Predictions of a model fitted to DFT for real and hypothetical materials

ML-r2SCAN+rVV10 predicts that Pm-3m ZrRh3(100) on P-3m1 CaMg2Sb2(0001) (remark: this method failed a lab check) has a work of separation of 2.7 J/m². ML-r2SCAN+rVV10 predicts that the HfB2(0001)/Ba3MgNb2O9(01-11) interface, fit 3 (remark: this method failed a lab check) has a work of separation of 2.6 J/m². ML-r2SCAN+rVV10 gives the Ba4As2O(001)/Si(111) interface (remark: this method failed a lab check) a work of separation of 1.4 J/m². ML-r2SCAN+rVV10 gives the HoHg(100)/monoclinic ZrO2(111) interface (remark: this method failed a lab check) a work of separation of 2.3 J/m². ML-r2SCAN+rVV10 gives the PbI2(0001) [4H polytype]/Si(110) interface, fit 3 (remark: this method failed a lab check) a work of separation of 0.2 J/m². ML-r2SCAN+rVV10 predicts that the cubic HfO2(110)/WO3(001) interface (remark: this method failed a lab check) has a work of separation of 0.7 J/m². ML-r2SCAN+rVV10 predicts that I41/amd BaCu2O2(100) on C2/c Nb2O5(100) (remark: this method failed a lab check) has a work of separation of 1.4 J/m². ML-r2SCAN+rVV10 predicts that the HoRh(110)/ZrSe2(0001) interface (remark: this method failed a lab check) has a work of separation of 1.5 J/m².